Estimated by a model fitted to DFT

{"compound": "Si2N2O", "space_group": "Cmc21", "system": "interstitial bismuth diffusion, orthorhombic, charge +3", "method": "ML-HSE06", "rate-limiting migration barrier [eV]": 1.29}
{"compound": "SnO", "space_group": "P4/nmm", "system": "As hopping via vacancies, tetragonal, on O's site, paired with a vacancy of O, charge +1", "method": "surrogate r2SCAN", "migration barrier [eV]": 1.78}